Estimated by a model fitted to DFT

1. alpha-Al2O3 (space group R-3c), single Sc atom replacing Al adjacent to La occupying one Al site: ML-estimated HSE06 (remark: shallow levels aren't counted) thermodynamic 0/-2 level above the valence band 7.73 eV
2. monoclinic HfO2, Sn on Hf's site next to interstitial Be: ML-estimated HSE06 (remark: shallow levels aren't counted) +2/0 charge-state transition energy above the VBM 3.81 eV